Surrogate-model predictions

Formula  Functional  Remark  Work of separation W_sep [J m⁻²]
Ni(111)/C40-structured NbSi2(0001)  ML-predicted r2SCAN+rVV10  this method has passed no lab check, and failed one on pairs that react  4.53
Pt(110)/Nb6C5(11-1) stack  ML-predicted r2SCAN+rVV10  -  4.89